Estimates, from a fitted model

# ML-estimated formation enthalpy [eV/atom]; ML-estimated thermal conductivity [W/(m K)]
CdCu₃ -0.02, 188
Ba₃Al₂O₆ -3.30, 1.98
Na2PbBr6 -1.18, 0.52
SnN 0.06, 32.0
Na9KTe5 [R-3c] -1.09, 1.58
SnTi₂O₆ -2.82, 10.4
Cs₂TbAgCl₆ -2.19, 0.461
RhAu 0.12, 58
ErGa2Ni3 -0.57, 25.7
RhPb₃ -0.14, 8.8
VTe3 -0.31, 5.4
Cs₃PbCl₅ -1.92, 0.353
CaH₄Br₂O₂ -1.52, 1.45
Ag6P4S9 -0.28, 0.60
BaLi3Al3H14 -0.31, 3.18
Ge₁₂Sb₁₀Te₂₁Se₆ -0.20, 0.57
CsO3 -0.68, 0.85
cubic F₆Na₂Ni [Fm3̄m, No. 225] -2.26, 2.21
CsLiO -1.59, 1.39
NdSmScHO₅ -3.37, 1.53
LiCaNO₄ -1.76, 2.41
Cr₂₃Bi₆ 0.14, 5.2
Hg3Bi2O2F8 -1.72, 0.62
RbCrS2 -1.16, 2.29